# Output of a DFT surrogate

formula & space group & theory & result \\
\hline
Ba$_{2}$GeS$_{4}$ & Ama2 & ML-r2SCAN+rVV10 & hole eff. mass 1.76 m₀ \\
CdZn$_{4}$O$_{5}$ & I-4m2 & ML-DFT (r2SCAN) & hole eff. mass 1.86 m₀ \\
C$_{6}$H$_{13}$Cl$_{3}$CoN$_{2}$ & P2$_{1}$ & ML-r2SCAN+rVV10 & hole eff. mass 22.6 m₀ \\
C$_{7}$H$_{5}$BrClNO$_{2}$ & P1 & ML-DFT (r2SCAN) & hole eff. mass 6.6 m₀ \\
Tl$_{2}$Ag$_{2}$ThS$_{4}$ & C2/m & ML-r2SCAN+rVV10 & hole eff. mass 1.02 m₀ \\
Sr8MnTe8As9P & I-42m & ML-r2SCAN+rVV10 & hole eff. mass 1.04 m₀ \\
C12Zn12Cl2Br2O3 & P-1 & ML-r2SCAN+rVV10 & hole eff. mass 1.41 m₀ \\
C$_{23}$H$_{32}$N$_{4}$ & P1 & ML-r2SCAN+rVV10 & hole eff. mass 10.8 m₀ \\
Hg$_{9}$GeSbPO$_{12}$ & Cc & ML-DFT (r2SCAN) & hole eff. mass 2.50 m₀ \\
CaNp$_{2}$O$_{6}$ & Amm2 & ML-r2SCAN+U & hole eff. mass 5.8 m₀ \\
CsV$_{4}$CuO$_{9}$ & P321 & ML-r2SCAN+U & hole eff. mass 7.9 m₀ \\
Be(OH)2 & P212121 & ML-DFT (r2SCAN) & hole eff. mass 4.8 m₀ \\
Mg$_{3}$Te$_{2}$Se & Imm2 & ML-r2SCAN+rVV10 & hole eff. mass 0.94 m₀ \\
Y2(CO2)3 & C2/m & ML-DFT (r2SCAN) & hole eff. mass 2.10 m₀ \\
ScInAl$_{2}$O$_{6}$ & P-3m1 & ML-DFT (r2SCAN) & hole eff. mass 2.17 m₀ \\
Ba$_{5}$Si$_{8}$O$_{21}$ & C2/c & ML-r2SCAN+rVV10 & hole eff. mass 15.7 m₀ \\
NaLiSrSiO$_{4}$ & I-4 & ML-DFT (r2SCAN) & hole eff. mass 4.8 m₀ \\
Ra$_{2}$OSe & P4/nmm & ML-r2SCAN+rVV10 & hole eff. mass 1.26 m₀ \\
Bi$_{3}$AsO$_{7}$ & C222$_{1}$ & ML-DFT (r2SCAN) & hole eff. mass 1.77 m₀ \\
SrBaAl$_{2}$C$_{2}$N$_{6}$ & P1 & ML-DFT (r2SCAN) & hole eff. mass 1.73 m₀ \\
AgHg$_{3}$SbO$_{6}$ & R-3c & ML-DFT (r2SCAN) & hole eff. mass 3.3 m₀ \\
Ni6H6N2O4 & Pc & ML-r2SCAN+rVV10 & hole eff. mass 1.90 m₀ \\
FeGe$_{4}$As$_{4}$ & P1 & ML-DFT (r2SCAN) & hole eff. mass 1.96 m₀ \\
HfSn$_{2}$S$_{4}$ & Pnma & an ML model of a calculation of effective masses (r2SCAN on HSE06's structure, without spin-orbit coupling) & average effective mass of holes 0.77 m₀ \\
C$_{30}$H$_{24}$Cl$_{6}$N$_{4}$O$_{8}$Mn$_{2}$ & P-1 & ML-r2SCAN+rVV10 & hole eff. mass 20.8 m₀ \\
Bi$_{2}$BaThO$_{6}$ & R3 & ML-DFT (r2SCAN) & hole eff. mass 2.58 m₀ \\
KSeH & R3m & ML-r2SCAN+rVV10 & hole eff. mass 1.35 m₀ \\
Ba$_{7}$Tl$_{2}$I$_{7}$BrO$_{4}$ & I222 & ML-r2SCAN+rVV10 & hole eff. mass 2.75 m₀ \\
RbZnBr$_{3}$ & P-1 & ML-r2SCAN+rVV10 & hole eff. mass 2.50 m₀ \\
Pr$_{2}$Cd$_{6}$O$_{8}$(O$_{2}$) & P2$_{1}$/c & ML-DFT (r2SCAN) & hole eff. mass 3.23 m₀ \\
C5H8O5N2 & P-1 & ML-r2SCAN+rVV10 & hole eff. mass 7.9 m₀ \\
CaBeAsF & P4/nmm & ML-DFT (r2SCAN) & hole eff. mass 0.48 m₀ \\